Predictions of a model fitted to DFT for real and hypothetical materials (not calculations)

* Re₃AlO₁₂ in C2/c, no. 15: ML-r2SCAN meta-GGA volume 15.8 Å³ per atom
* BiAs₃ in R3̄m, no. 166: ML-r²SCAN+rVV10 volume 26.0 Å³ per atom
* NbNi4Zn3 in P4/mmm: ML-r2SCAN meta-GGA volume 12.1 Å³ per atom
* Hf3Mn7O20 in Cmmm: ML-r2SCAN meta-GGA volume 10.23 Å³ per atom